Approximate values: calculated results with some random noise added.

Entry for a Sn atom occupying a Ga lattice site paired with an In atom occupying a Ga lattice site in gallium(III) nitride (GaN): approximate HSE06 pair binding energy (positive if bound) for n-type limit, E$_F$ = E$_c$ = -0.17 eV.
Note that the approximate HSE06 pair binding energy (positive if bound) for (Al$_\text{Sn}$-Nb$_\text{Sn}$)$^{•}$ from Al$_\text{Sn}^{×}$ + Nb$_\text{Sn}^{•}$ for a Nb atom occupying a Sn lattice site paired with an Al atom occupying a Sn lattice site in rutile stannic oxide is about 0.2 eV.
In the case of an O atom occupying an As lattice site paired with an O atom occupying an As lattice site in aluminium arsenide (AlAs) (remark: the host may rearrange around O_As–O_As(-2)), the pair binding energy (positive if bound) for (O$_\text{As}$-O$_\text{As}$)′′ from O$_\text{As}$′ + O$_\text{As}$′ from approximate HSE06 is 0.62 eV.
For reference, the approximate r2SCAN pair binding energy (positive if bound) for (Na$_\text{Ca}$-V$_\text{Ca}$)′′′ from Na$_\text{Ca}$′ + V$_\text{Ca}$′′ for a Ca vacancy paired with a Na atom occupying a Ca lattice site in α-calcium difluoride (remark: Na_Ca–v_Ca(-3) may not be converged) is -1.1 eV.
In approximate HSE06, the pair binding energy (positive if bound) for (S$_\text{P}$-V$_\text{Ga}$)′′ from S$_\text{P}^{•}$ + V$_\text{Ga}$′′′ associated with S on P's site next to a vacancy of Ga in zinc-blende GaP (F-43m) (remark: v_Ga can rearrange into a lower defect) is 1.6 eV.
With exchange and correlation described by approximate HSE06, the pair binding energy (positive if bound) for p-type limit, E$_F$ = E$_v$ for Li on Al's site next to Sc on Al's site in wurtzite AlN (P63mc) is about 0.12 eV.
The table lists the approximate r2SCAN pair binding energy (positive if bound) for (V$_\text{Si}$-O$_\text{i}$)′′ from V$_\text{Si}$′′ + O$_\text{i}^{×}$ for an O interstitial defect paired with a Si vacancy in 4H-carborundum (P6$_3$mc) (remark: v_Si–O_i(-2) can rearrange into a lower defect; v_Si–O_i can rearrange into a lower defect; v_Si can rearrange into a lower defect) as about 2.07 eV.
Approximate HSE06 | a P atom occupying a Si lattice site paired with a F atom occupying an O lattice site in hafnon (hafnium orthosilicate) | pair binding energy (positive if bound) for E$_F$ = E$_v$ + E$_g$/2 | about -1.3 eV
The short answer is that the approximate HSE06 pair binding energy (positive if bound) for n-type limit, E$_F$ = E$_c$ for a Ge atom occupying an In lattice site paired with a F atom occupying an O lattice site in bixbyite indium sesquioxide (Ia-3) is about 0.05 eV.
Based on approximate r2SCAN, the pair binding energy (positive if bound) for (Al$_\text{Y}$-Zr$_\text{Y}$)$^{×}$ from Al$_\text{Y}^{×}$ + Zr$_\text{Y}^{×}$ for Al on Y's site next to Zr on Y's site in cubic Y2O3 (Ia-3) is estimated at 0.33 eV.
Note that the approximate HSE06 pair binding energy (positive if bound) for (Ge$_\text{La}$-O$_\text{i}$)$^{••}$ from Ge$_\text{La}^{•}$ + O$_\text{i}^{•}$ for Ge on La's site next to interstitial O in hexagonal La2O3 (P-3m1) is about 0.70 eV.
The short answer is that the approximate r2SCAN pair binding energy (positive if bound) for (Zr$_\text{Si}$-Zr$_\text{Si}$)′ from Zr$_\text{Si}$′ + Zr$_\text{Si}^{×}$ for a Zr atom occupying a Si lattice site paired with a Zr atom occupying a Si lattice site in α-quartz silicon dioxide (P3$_2$21) is 0.13 eV.
